According to ML-r2SCAN meta-GGA, Ti as a dilute alloying solute in cubic elemental chromium (Cr) (Im3̄m) has a heat of solution from its element of 0.39 eV.